Approximate values from a learned model:

Within ML-r2SCAN and HSE06, Cu3CsO6 (Cmmm) is found to have a combined IR intensity of all vibrational modes of 2973 km/mol. Within ML-r2SCAN, Sr$_{6}$Mg$_{7}$F$_{26}$ (Immm) is found to have a combined IR intensity of all vibrational modes of 9162 km/mol.